Estimates for ideal, clean interfaces

ML-estimated r2SCAN+rVV10 run on α-Ta(100) deposited on tetragonal ScVO4(101) (remark: this method failed a lab check: work of separation) finished: work of separation = 2.42 J/m2
ML-estimated r2SCAN+rVV10 run on cubic YB12(100) deposited on orthorhombic MoO3(100) (remark: this method failed a lab check: work of separation) finished: work of separation = 2.23 J/m2